Approximate values from a learned model for materials that may not exist (not calculations)

Calculations on Sr2PuS6 (P42/nmc) with ML-r2SCAN and r2SCAN+rVV10 yield an ε(0) of 14.0.

With ML-r2SCAN meta-GGA, we obtain for cubic Sc6Ru7Al16 (Fm-3m) a formation energy of -0.71 eV/atom.

Calculations on N_{Mg} in orthorhombic magnesium cyanamide (Pna21) with ML-r2SCAN with HSE06 band edges (remark: further charges may be stable) yield an acceptor ionization energy (0/-) of 1.90 eV.

Calculations on a neutral Li vacancy in LiIrZn2 (Fm-3m) (Li-rich) with ML-r2SCAN meta-GGA yield a defect formation enthalpy ΔHf of 1.00 eV.

Calculations on a Sc/6H-SiC(0001) Schottky contact with ML-r2SCAN with HSE06 band edges (remark: this method failed a lab check) yield a ΦBn of 1.10 eV.

With ML-r2SCAN meta-GGA, we obtain for hexagonal HfTiCAs (P63mc) a B0 of 176 GPa.

Calculations on a (10-11)-oriented surface of hexagonal GaAlO3 (P63/mmc) (from the bulk band edges) with ML-HSE06 hybrid DFT yield a VBM depth below vacuum of 7.05 eV.

Calculations on a (0001)-oriented surface of hexagonal Hf5MnSb3 (P63/mcm) with ML-r2SCAN meta-GGA yield a WF of 3.45 eV.

Calculations on amorphous Ge35Sb19Te32Se14 with ML-r2SCAN meta-GGA (remark: a learned potential made the glass) yield a static k value of 33.2.

Calculations on the 4H-type SiC(11−20)–Rh(111) interface with ML-r2SCAN+rVV10 with HSE06 band edges yield a ΦBn of 1.76 eV.

Calculations on the a-La0.6Sm0.4O1.5/single-layer MoS2 insulator-semiconductor interface with ML-r2SCAN with hybrid band edges (remark: a learned potential made the glass; this method failed a lab check; 4f levels left out) yield a conduction-edge offset (insulator relative to the semiconductor) of 3.58 eV.

With ML-r2SCAN+U, we obtain for a (010)-oriented surface of monoclinic SrCrSb2O7 (P21/c) (from the bulk band edges) a VBM depth below vacuum of 4.48 eV.

With ML-r2SCAN with HSE06 band edges, we obtain for F on O's site in C36H34O2 (P-1) (in the growth that favours it most) (remark: further charges may be stable) a formation energy with the Fermi level at midgap of 1.38 eV.

Calculations on an Al0.9375In0.0625N/Al0.8125In0.1875N heterostructure grown on In0.0625Al0.9375N(0001) with ML-HSE06 + SOC (remark: this method failed a lab check) yield an Ec(second layer) - Ec(first layer) of -0.76 eV.

Calculations on NbSe2/single-layer α-In2Se3 (tetrahedral In down) with ML-r2SCAN+rVV10 yield a work of separation without relaxation of 0.24 J/m2.

Calculations on a TiPt8/c-BN(001) Schottky contact with ML-r2SCAN with HSE06 band edges (remark: this method failed a lab check) yield a ΦBn of 3.53 eV.